Estimated by a model fitted to DFT

crystal; case; theory; binding energy (positive if they attract) (Al_Si(-1) + Au_C(+2) → Al_Si–Au_C(+1)) [eV]
4H-CSi; Al_{Si}-Au_{C} associate; ML-predicted HSE06; 1.64